Estimates, from a fitted model

Columns: ML-estimated band gap [eV]; ML-estimated hardness [gigapascals]; ML-estimated formation enthalpy [eV per atom]; ML-estimated atomic volume [Å³]; ML-estimated modulus of elasticity [GPa]
tetragonal EuP2BiO8 (I4_1/amd, No. 141) 2.9 6.5 -2.66 12.80 120
Mn2Sb2Te4Se 0.49 1.00 -0.35 28.1 41
Mg0.5Mn0.5GeN2 2.8 11.8 -0.60 11.94 200
Ba2SiS2O2 4.5 3.06 -2.70 21.2 63
Na4CoSb2 0.71 1.78 -0.37 27.7 28
RbSb0.9As0.1Se2 1.5 0.68 -0.72 32.7 23
orthorhombic CuBaTeO (Cmcm, No. 63) 0.8 2.19 -1.58 23.3 58
LaCuSe0.99S0.01O 2.8 3.46 -2.22 18.14 90